Surrogate-model predictions

When Cl on Si's site next to interstitial F in 4H-SiC (space group P63mc) is calculated with estimated HSE06, the binding energy (positive if they attract) (Cl_Si(+3) + F_i(-1) → Cl_Si–F_i(+2)) is 2.83 eV. We ran ML-HSE06 on Sn on Ge's site next to interstitial F in diamond-cubic Ge (space group Fd-3m) and found that its binding energy (positive if they attract) (Sn_Ge(0) + F_i(+1) → Sn_Ge–F_i(+1)) is -0.02 eV. When the C_O-W_Hf associate in m-hafnium oxide is calculated with estimated HSE06, the binding energy (positive if they attract) (C_O(-2) + W_Hf(+1) → C_O–W_Hf(-1)) is 2 eV. When the Mn_Al-Cu_i associate in corundum (alumina) is calculated with ML-estimated HSE06, the binding energy (positive if they attract) (Mn_Al(0) + Cu_i(+2) → Mn_Al–Cu_i(+2)) is 0.58 eV. When F on O's site next to interstitial Li in wurtzite ZnO (space group P63mc) is calculated with ML-HSE06, the binding energy (positive if they attract) (F_O(+1) + Li_i(+1) → F_O–Li_i(+2)) is -0.54 eV. We ran ML-HSE06 on the Al_Si-V_Si associate in silicon-I and found that its binding energy (positive if they attract) (Al_Si(-1) + v_Si(+2) → Al_Si–v_Si(+1)) is 1.73 eV. We ran surrogate HSE06 on the As_Ga-Ca_Ga associate in alpha-gallium nitride and found that its binding energy (positive if they attract) (between neutral defects) is 2.73 eV. When Zn on Si's site next to interstitial Cu in alpha-quartz SiO2 (space group P3221) is calculated with ML-predicted HSE06, the binding energy (positive if they attract) (between neutral defects) is 7.43 eV. We ran surrogate HSE06 on W on In's site next to W on In's site in InGaZnO4 (space group P2/m) (an ordered alloy) and found that its binding energy (positive if they attract) (W_In(+2) + W_In(+2) → W_In–W_In(+4)) is -0.74 eV.